These calculated values have been blurred a little, so none is exact

A pair made of hafnium-site lutetium and hafnium-site tin in baddeleyite-type HfO$_2$ was studied in approximate HSE06 hybrid DFT, where its pair binding energy (positive if bound) for neutral pair from neutral constituents equals -0.04 eV.
Ta on Hf's site next to a vacancy of Hf in HfZrO4 [Pc] (an ordered alloy) was studied in approximate HSE06 hybrid DFT (remark: the host may rearrange around Ta_Hf–v_Hf(0); the host may rearrange around v_Hf(-1); v_Hf can rearrange into a lower defect), where its pair binding energy (positive if bound) for Ta$_\text{Hf}^{+}$ + V$_\text{Hf}^{-}$ → (Ta$_\text{Hf}$–V$_\text{Hf}$)$^{0}$ equals 0.42 eV.
A pair made of boron on a lattice site and phosphorus on a lattice site in diamond cubic Si [Fd$\bar{3}$m] was studied in approximate HSE06 hybrid DFT, where its pair binding energy (positive if bound) for neutral pair from neutral constituents equals 0.81 eV.
N on C's site next to a vacancy of C in 3C-SiC [F-43m] was studied in approximate HSE06 hybrid DFT, where its pair binding energy (positive if bound) for neutral pair from neutral constituents equals 0.18 eV.